orthorhombic Cs₃NaSe₂ (#72); ML-r²SCAN+rVV10; bulk over shear modulus 2.42